Surrogate-model predictions for materials that may not exist

With ML-r2SCAN, we obtain for Tm<sub>4</sub>Au<sub>3</sub>AgSr<sub>2</sub> in #147 a plasma energy ħω_p of 2.40 eV. With ML-r2SCAN, we obtain for Pd<sub>3</sub>RhZr<sub>8</sub> in #123 a plasma energy ħω_p of 3.96 eV. With ML-r2SCAN, we obtain for Y<sub>6</sub>GeS<sub>4</sub> in #63 a plasma energy ħω_p of 2.39 eV. With ML-r2SCAN, we obtain for Ga<sub>5</sub>Ca<sub>4</sub>As in #8 a plasma energy ħω_p of 2.55 eV. With ML-r2SCAN, we obtain for In<sub>7</sub>Ni<sub>5</sub>Ca in #12 a plasma energy ħω_p of 3.71 eV. With ML-r2SCAN, we obtain for TaVSi10Ir12 in Pmm2 a plasma energy ħω_p of 3.17 eV. With ML-r2SCAN, we obtain for Rh<sub>4</sub>Ir<sub>2</sub>AgSc in #143 a plasma energy ħω_p of 4.10 eV. With ML-r2SCAN, we obtain for Ir<sub>2</sub>CuW in #38 a plasma energy ħω_p of 4.62 eV. With ML-r2SCAN, we obtain for Ir<sub>5</sub>Mo<sub>5</sub>As<sub>2</sub> in #164 a plasma energy ħω_p of 3.63 eV. With ML-r2SCAN, we obtain for ZnPd<sub>6</sub>Sc<sub>12</sub> in #115 a plasma energy ħω_p of 1.56 eV. With ML-r2SCAN, we obtain for Zr5Sc10Ge3Au12 in P2 a plasma energy ħω_p of 1.89 eV. Calculations on Zn<sub>2</sub>Y in #8 with ML-r2SCAN yield a plasma energy ħω_p of 3.59 eV.